Machine-learned estimates follow: all values approximate what the named method would give, and none is a calculation or measurement. Some random noise has been added.

With surrogate HSE06 hybrid DFT, the association energy (energy released on pairing) for neutral pair from neutral constituents for a complex of a vanadium-on-Cu substitution and a C-on-Cu substitution in Cu2O (cuprous oxide) (Pn-3m) is 2.3 eV.
The E$_{bind}$ for neutral defects (> 0 is attractive) for the (N$_{C}$–W$_{Si}$) defect complex in 3C-SiC, according to surrogate HSE06 hybrid DFT, is 1.9 eV.
Our surrogate HSE06 hybrid DFT estimate of the binding energy (energy released when two neutral defects form a neutral pair) for oxygen occupying one S site and one hydrogen atom adsorbed on the sheet in adjacent positions in the single-layer WS2 lattice is 1.2 eV.
With surrogate HSE06 hybrid DFT, the binding energy Eb for neutral defects (positive means attraction) for Cu incorporated on the B sublattice adjacent to a vacancy on the B sublattice in boron nitride (BN) (F-43m) is about 1.73 eV.
Surrogate HSE06 hybrid DFT puts the complex binding energy (positive means attraction) for neutral pair from neutral constituents for Be on Zn's site next to Sb on Zn's site in ZnTe (F-43m) at about 0.8 eV.
Our surrogate HSE06 hybrid DFT estimate of the pair dissociation energy (energy needed to split the neutral pair into isolated neutral defects) for substitutional hafnium on the W site and scandium occupying one W site in adjacent positions in the single-layer WSe2 lattice is 0.61 eV.
The table lists the surrogate HSE06 hybrid DFT neutral-state binding energy for an extra chromium atom on the monolayer immediately neighbouring nitrogen on the Mo sublattice in single-layer MoTe2 as 2.7 eV.
Result for boron at an interstitial site neighboring ruthenium incorporated on the zinc sublattice in wurtzite zinc(II) oxide, surrogate HSE06 hybrid DFT level, pairing energy (neutral pair from neutral constituents, positive means attraction): 2.5 eV.
